# Approximate values from a learned model for known or invented materials (not simulated directly)

According to ML-r2SCAN, Ba4Sr4Ca (I4/mmm) has a resistivity times mean free path of 47 ×10⁻¹⁶ Ω m². According to ML-r2SCAN, CaAu3Ga2 (No. 194) has a resistivity times mean free path of 14 ×10⁻¹⁶ Ω m². According to ML-r2SCAN, ordered Ba1.5Sr1.5Ca2Na2Ag4 (No. 107) has a resistivity times mean free path of 27 ×10⁻¹⁶ Ω m². At the ML-r²SCAN+rVV10 level, Ba2Pd3Bi4 (Fmmm) shows a resistivity times mean free path of 32 ×10⁻¹⁶ Ω m². According to ML-r2SCAN, Mg8SAu2 (No. 12) has a resistivity times mean free path of 17 ×10⁻¹⁶ Ω m². According to ML-r2SCAN, Y4Zr8BiSb2Ir3 (No. 11) has a resistivity times mean free path of 28 ×10⁻¹⁶ Ω m². At the ML-r2SCAN level, Ta2W3Sn (No. 5) shows a resistivity times mean free path of 28 ×10⁻¹⁶ Ω m². According to ML-r2SCAN, Ba4CoGe2Pd12Rh (Imm2) has a resistivity times mean free path of 42 ×10⁻¹⁶ Ω m².